# Surrogate-model predictions for real and hypothetical materials (not calculations)

1. C3H3N7O3 (P-1): ML-DFT-r2SCAN r2SCAN gap without the coupling 2.8 eV
2. tetragonal Fe<sub>2</sub>Li<sub>5</sub>Au (No. 139): ML-DFT-r2SCAN largest spin moment within a sphere 2.9 μB
3. monoclinic W<sub>2</sub>RhPt<sub>2</sub> (No. 12): ML-DFT-r2SCAN lowest plasma frequency 3.8 eV
4. Y2Ga4Bi2SbTe3 (Cmcm): ML-r2SCAN+rVV10 interband ε2 (1 eV) 21
5. rhombohedral TiV<sub>3</sub>RuBr<sub>2</sub>O<sub>7</sub> (No. 161): ML-r2SCAN+U shifted to the HSE06 gap direct absorption at 589 nm 11 per μm
6. orthorhombic Ga<sub>5</sub>As<sub>3</sub>S<sub>3</sub> (No. 25): ML-DFT-r2SCAN largest shear d 7 pC/N
7. Cu3ZnGa2 (P4/mmm): ML-DFT-r2SCAN mean sound speed 2.1 km/s
8. triclinic CsGe<sub>7</sub>P<sub>15</sub> (No. 2): ML-HSE06+D3 predicted band gap with spin-orbit coupling 1.8 eV